Estimated by a model fitted to DFT

body-centered cubic W (100)/BeSe (100) by ML-r²SCAN+rVV10 (remark: this method failed a lab check: work of separation) => work of separation 2.71 J/m^2